{"compound": "HoMoBe4 intermetallic", "space_group": "Pbam, #55", "method": "ML-r²SCAN", "vibrational free energy (298 K) [meV/atom]": 46}
{"compound": "copper zinc holmium selenide (CuZnHoSe3)", "space_group": "Cm, #8", "method": "ML-r²SCAN", "vibrational free energy (298 K) [meV/atom]": -41}
{"compound": "calcium cadmium oxide (CaCd3O4)", "space_group": "Pmn21, #31", "method": "ML-r²SCAN", "vibrational free energy (298 K) [meV/atom]": 6}
{"compound": "Ti4C3N", "space_group": "Pm-3m", "method": "ML-r²SCAN", "vibrational free energy (298 K) [meV/atom]": 67}